Estimates for ideal, clean interfaces

According to surrogate r2SCAN+rVV10, a tetragonal Zr2Si(101)/hexagonal ZnO(10-10) junction (remark: this method failed a lab check: work of separation) has a work of separation per unit area of 2.49 J/m2.